Values estimated by a neural network for possibly hypothetical materials (not calculations).

Within ML-r²SCAN+rVV10 with HSE06 band edges, antimony incorporated on the tellurium sublattice in monoclinic LiZnInTe₃ (space group Cm) (defect formation energy minimized over growth conditions) (remark: further charges may be stable) is found to have a defect formation energy E^f for a mid-gap Fermi level of 0.6 eV.

Interstitial hydrogen in cubic Mg₃CdTe₄ (space group P-43m) (defect formation energy minimized over growth conditions) was studied in ML-r²SCAN+rVV10 with HSE06 band edges (remark: further charges may be stable), where its defect formation energy E^f for a mid-gap Fermi level equals 2.0 eV.